# A fitted model's guesses for possibly hypothetical materials

* monoclinic Be₂Se₃Zn [Cc, monoclinic], chromium-on-zinc substitution (Cr_Zn): ML-HSE06 (remark: further charges may be stable) (1-/0) charge transition level above the VBM 2.2 eV
* tetragonal Cd₃O₅Si [P4/nmm, tetragonal], chlorine-on-oxygen substitution (Cl_O): ML-HSE06 (remark: further charges may be stable) (1-/0) charge transition level above the VBM 3.0 eV
* rhombohedral B₂Ca₃O₆ [R3̄c, rhombohedral], lithium-on-calcium substitution (Li_Ca): ML-r²SCAN with HSE06 band edges (remark: further charges may be stable) (1-/0) charge transition level above the VBM 1.5 eV
* Ge₂MgO₇Sr₂ melilite, fluorine-on-oxygen substitution (F_O): ML-DD-RSH-CAM (remark: further charges may be stable) (1-/0) charge transition level above the VBM 5.9 eV
* monoclinic Ag₇KRh₈S₁₆ [Cm, monoclinic], cerium-on-potassium substitution (Ce_K): ML-DD-RSH-CAM (remark: further charges may be stable) (1-/0) charge transition level above the VBM 1.5 eV
* monoclinic B₅NaO₉Pb [P2₁/c, monoclinic], bromine-on-oxygen substitution (Br_O): ML-r²SCAN with HSE06 band edges (remark: further charges may be stable) (1-/0) charge transition level above the VBM 4.8 eV
* monoclinic B₅C₂ [C2, monoclinic], vacant carbon site (Va_C): ML-HSE06 (remark: further charges may be stable) (1-/0) charge transition level above the VBM 1.8 eV
* Y4InN5 [C2/m], interstitial N: ML-r²SCAN with HSE06 band edges (remark: further charges may be stable) (1-/0) charge transition level above the VBM 1.2 eV
* hexagonal AlBBaF₂O₃ [P6̄2c, hexagonal], platinum-on-aluminum substitution (Pt_Al): ML-DD-RSH-CAM (remark: further charges may be stable) (1-/0) charge transition level above the VBM 6.5 eV
* CuAl4As3Te2 [I-4m2], As vacancy: ML-r²SCAN with HSE06 band edges (remark: further charges may be stable) (1-/0) charge transition level above the VBM 0.9 eV
* CaSi(BO3)2 [R-3], Be on B's site: ML-HSE06 (remark: further charges may be stable) (1-/0) charge transition level above the VBM 1.4 eV
* monoclinic Ca₂HfO₆Zr [P2₁/c, monoclinic], lithium-on-calcium substitution (Li_Ca): ML-DD-RSH-CAM (remark: further charges may be stable) (1-/0) charge transition level above the VBM 1.9 eV